# Machine-learning estimates for materials that may not exist

| Crystal | Symmetry | System | Method | Result |
|---|---|---|---|---|
| SrNiPd₃O₈ | #166 | - | ML-r2SCAN+U | hole effective mass m_h* in the (001) plane 3.4 m₀ |
| Ag2TeCl6 | P-31m | - | ML-r2SCAN with spin–orbit coupling | linear spin-splitting coefficient for holes 0.0000 eV Å |
| NiCuSn | #216 | - | ML-DFT-r2SCAN | largest atomic magnetic moment 0.229 μB |
| Ag₃Cu₃P₂S₈ | #1 | H in an interstitial position (Hᵢ) | ML-r2SCAN, against HSE06's band edges | distance of the deepest charge transition level from the closer band edge 1.14 eV |